tetragonal HgInAlS4 (space group I-4) | ML-r2SCAN+rVV10 | average LTC at room temperature excluding isotope scattering, from r2SCAN Boltzmann transport calculations: 2.0 W/(m·K)